These calculated values have been blurred a little, so none is exact

* m-hafnia, W-Y pair (W_{Hf}–Y_{Hf}): approximate hybrid DFT (HSE06) (remark: the host may rearrange around Y_Hf(+1)) binding energy (positive if they attract) (Fermi level at the host's own trapped hole's level) 0.4 eV
* β-Ga2O3 (C2/m), Ti on Ga's site next to Zr on Ga's site: approximate hybrid DFT (HSE06) binding energy (positive if they attract) (Ti_Ga(0) + Zr_Ga(+1) → Ti_Ga–Zr_Ga(+1)) 0.08 eV